Machine-learning estimates, not calculations

Formula & Functional & Work of separation [J/m²] \\
\hline
Fdd2 PtF4(100) on Fm-3m K2Te(111) & ML-predicted r²SCAN+rVV10 & 2 \\